Task: estimate the ML-r2SCAN+rVV10 with HSE06 band edges result for the Mg4Ta2O9 (0001)/AlNbO4 (20-1) heterojunction.
Answer: band offset VBM(film) − VBM(substrate) -0.5 eV